Surrogate-model predictions

Compound; Space group; System; Method; Binding energy evaluated at the conduction band's bottom [eV]
o-HfO2; Pca21; Lu on Hf's site next to interstitial F; surrogate HSE06; 0.17